{"compound": "K2ReBr2Cl4", "space_group": "I4/mmm", "method": "ML-r2SCAN+rVV10 shifted to the HSE06 gap", "threshold energy for direct absorption of 1 per micrometer [eV]": 3.19}
{"compound": "RbTlUCl6", "space_group": "P-31c, No. 163", "method": "ML-r2SCAN+U shifted to the HSE06 gap", "threshold energy for direct absorption of 1 per micrometer [eV]": 4.09}
{"compound": "Ta4Rh5Sb5", "space_group": "I-4, No. 82", "method": "ML-r2SCAN shifted to the HSE06 gap", "threshold energy for direct absorption of 1 per micrometer [eV]": 2.06}
{"compound": "CsMgZnI5", "space_group": "C2/c", "method": "ML-r2SCAN+rVV10 shifted to the HSE06 gap", "threshold energy for direct absorption of 1 per micrometer [eV]": 4.04}
{"compound": "Mg2SbH", "space_group": "R-3m, No. 166", "method": "ML-r2SCAN shifted to the HSE06 gap", "threshold energy for direct absorption of 1 per micrometer [eV]": 2.69}
{"compound": "Mn3V2Fe4As3P12O48", "space_group": "P-1, No. 2", "method": "ML-r2SCAN+U shifted to the HSE06 gap", "threshold energy for direct absorption of 1 per micrometer [eV]": 2.45}
{"compound": "CaB12H12", "space_group": "P31c, No. 159", "method": "ML-r2SCAN shifted to the HSE06 gap", "threshold energy for direct absorption of 1 per micrometer [eV]": 7.02}
{"compound": "Cd3TeO6", "space_group": "R-3, No. 148", "method": "ML-r2SCAN shifted to the HSE06 gap", "threshold energy for direct absorption of 1 per micrometer [eV]": 3.39}